# Predictions of a model fitted to DFT for materials that may not exist (not first-principles results)

We ran ML-r²SCAN on a copper dialuminide contact to Ga2AsP(001) and found that its areal energy density of the interface is 0.81 J m-2.
We ran ML-r²SCAN on a Zr5Pb3 contact to gallium nitride (000-1) and found that its areal energy density of the interface is 0.30 J m-2.
We ran ML-r²SCAN on a Ni2In contact to 3C-SiC(110) and found that its areal energy density of the interface is 1.36 J m-2.
When a BaSi6 contact to aluminum nitride (000-1) is calculated with ML-r²SCAN, the areal energy density of the interface is 1.14 J m-2.
When AuZn on 3C-SiC(110) is calculated with ML-r²SCAN, the areal energy density of the interface is 2.02 J m-2.
We ran ML-r²SCAN on Pt on CdS(0001) and found that its areal energy density of the interface is 0.81 J m-2.
When an Y3Si5 contact to gallium nitride (10-10) is calculated with ML-r²SCAN, the areal energy density of the interface is 0.33 J m-2.
We ran ML-r²SCAN on Cr on Si(111) and found that its areal energy density of the interface is 0.73 J m-2.
We ran ML-r²SCAN on Mo2C on AlN(10-10) and found that its areal energy density of the interface is 2.85 J m-2.
We ran ML-r²SCAN on a titanium aluminum carbide 312 contact to Ga2AsSb(001) and found that its areal energy density of the interface is -0.70 J m-2.
When BaSi6 on CdZnTe2(110) is calculated with ML-r²SCAN, the areal energy density of the interface is -0.64 J m-2.
When a molybdenum monoboride contact to zinc oxide (0001) is calculated with ML-r²SCAN, the areal energy density of the interface is 1.43 J m-2.
When an osmium contact to 4H-SiC(000-1) is calculated with ML-r²SCAN, the areal energy density of the interface is 1.97 J m-2.
We ran ML-r²SCAN on a NiGa contact to cadmium selenide (000-1) and found that its areal energy density of the interface is 0.87 J m-2.
We ran ML-r²SCAN on Pd2B on ZnS(110) and found that its areal energy density of the interface is 1.00 J m-2.
When a VNi2 contact to Cd2SeTe(001) is calculated with ML-r²SCAN, the areal energy density of the interface is 1.09 J m-2.
When a Ti2In5 contact to InAlP2(110) is calculated with ML-r²SCAN, the areal energy density of the interface is 0.72 J m-2.
When a HfNi2Ga contact to aluminum nitride (10-10) is calculated with ML-r²SCAN, the areal energy density of the interface is 1.70 J m-2.
We ran ML-r²SCAN on a Rh2Sb contact to InAlP2(001) and found that its areal energy density of the interface is 0.33 J m-2.
When a niobium disilicide contact to boron arsenide (110) is calculated with ML-r²SCAN, the areal energy density of the interface is 1.72 J m-2.
When a scandium diboride contact to gallium nitride (000-1) is calculated with ML-r²SCAN, the areal energy density of the interface is -0.15 J m-2.
We ran ML-r²SCAN on a Gd3Si5 contact to gallium phosphide (100) and found that its areal energy density of the interface is -0.07 J m-2.
We ran ML-r²SCAN on Fe3Ge on AlGaSb2(001) and found that its areal energy density of the interface is 1.97 J m-2.
When a calcium contact to Ga2AsP(001) is calculated with ML-r²SCAN, the areal energy density of the interface is -3.09 J m-2.
We ran ML-r²SCAN on a La5Si3 contact to β-Ga2O3(100) and found that its areal energy density of the interface is -3.62 J m-2.
We ran ML-r²SCAN on ErPt3 on BeTe(110) and found that its areal energy density of the interface is 0.44 J m-2.
When VRh3 on InGaP2(001) is calculated with ML-r²SCAN, the areal energy density of the interface is -0.12 J m-2.
We ran ML-r²SCAN on a niobium-germanium contact to Ga2AsSb(110) and found that its areal energy density of the interface is 0.64 J m-2.
When TaC on InAlAs2(110) is calculated with ML-r²SCAN, the areal energy density of the interface is 1.35 J m-2.
When NbGa3 on β-Ga2O3(-201) is calculated with ML-r²SCAN, the areal energy density of the interface is 1.28 J m-2.
We ran ML-r²SCAN on a vanadium disilicide contact to aluminum nitride (0001) and found that its areal energy density of the interface is 2.71 J m-2.
When RhGe on Si(001) is calculated with ML-r²SCAN, the areal energy density of the interface is 0.41 J m-2.